Surrogate-model predictions

crystal & case & theory & binding energy (Fermi level at the conduction band's bottom) [eV] \\
\hline
ZB GaAs & interstitial Ga atom directly beside the Al-on-Ga substitution & ML-HSE06 & 0.18 \\